compound; space group; method; conduction-band effective mass [m_0]
C14H20N2S2; P-1; ML-DFT (r2SCAN); 3.7
double perovskite Sr2MnUO6; -; ML-r2SCAN+U; 15.8